These calculated values have been blurred a little, so none is exact.

The approximate DFT (r2SCAN) data give the E_rel (lowest found at r = 3.23 Å, q = +3, zero at the nearest pair) for the Al_Ga-V_N associate in alpha-GaN as about -0.12 eV.
Within approximate r²SCAN+rVV10 with HSE06 band edges, the p-type Schottky barrier for monolayer BiOI on Fe(110) (remark: this method failed a lab check: a barrier's change between two contacts, against spectra) comes to 2.00 eV.
Using approximate DFT (r2SCAN), we find that the (-/0) charge transition level above the VBM for the Al_Hf-Zr_Hf associate in monoclinic HfO₂ is about -0.34 eV.
Using approximate hybrid DFT (HSE06), we find that the metastable (-/0) charge transition level above the VBM for Liᵢ in monoclinic HfO₂ (P2₁/c) (remark: some electrons of Li_i(-1) may be the host's own) is about 5.59 eV.
We consider the Hf_Zr-N_O associate in baddeleyite (ZrO₂), for which the approximate DFT (r2SCAN) E_rel (lowest found at r = 4.63 Å, q = -1, zero at the nearest pair) is about -0.1 eV.
The approximate r²SCAN+rVV10 with HSE06 band edges prediction for the Ec(GeSb₂Te₄) - Ec(Mg₂Si) of GeSb₂Te₄(0001) on a Mg₂Si(111) substrate is about -0.14 eV.
For a system consisting of the Y_Hf-V_O associate in m-HfO₂, the approximate DFT (r2SCAN) complex binding energy (energy cost of separating the pair) for (Y_Hf–V_O) (q = +1) from Y_Hf (q = -1) + V_O (q = +2) is about 0.69 eV.
Question: For W migration by the vacancy mechanism in Ru (P63/mmc, hcp, on Ru's site, paired with a vacancy of Ru), what is the migration barrier in all three dimensions in approximate DFT (r2SCAN)? Answer: about 2.41 eV.
If approximate DFT (r2SCAN) is used for the Sc_Hf-Sr_Hf associate in HfZrO₄ (Pc, an ordered alloy), the resulting complex binding energy (energy cost of separating the pair) for (Sc_Hf–Sr_Hf) (q = 0) from Sc_Hf (q = 0) + Sr_Hf (q = 0) is 0.83 eV.
Approximate HSE06+SOC Ev(Zn₀.₁₂₅Cd₀.₆₈₇₅Mg₀.₁₈₇₅S) - Ev(ZnSe₀.₂₅Te₀.₇₅) for the Zn₀.₁₂₅Cd₀.₆₈₇₅Mg₀.₁₈₇₅S/ZnTe₀.₇₅Se₀.₂₅ heterojunction grown on InP(001): -1.4 eV.
For the AlSb₀.₈₇₅As₀.₁₂₅/Ga₀.₅₆₂₅Al₀.₄₃₇₅Sb heterojunction grown on GaSb(001), we find the approximate HSE06+SOC Ec(Al₀.₄₃₇₅Ga₀.₅₆₂₅Sb) - Ec(AlAs₀.₁₂₅Sb₀.₈₇₅) to be -0.1 eV.
As for C migration by the interstitial mechanism in La2O3 (P-3m1, hexagonal, charge +4) (remark: The lowest form's or the saddle's largest moves, in the smaller cell and then in HSE06, add up to over 0.8 Å, so HSE06's value is less sure), the migration barrier within the (0 0 1) plane with approximate hybrid DFT (HSE06) comes out at about 1.76 eV.
For Mn migration by the vacancy mechanism in Rh (Fm-3m, fcc, on Rh's site, paired with a vacancy of Rh), the diffusivity activation energy EA expected from approximate DFT (r2SCAN) is 3.2 eV.
For the change in the band discontinuities ΔEv and ΔEc (InAs minus GaSb) of substitutional Al on the Ga site at the InAs/GaSb(001) interface (0.66×10¹⁴ per cm²), approximate DFT (r2SCAN) yields about -0.01 eV.
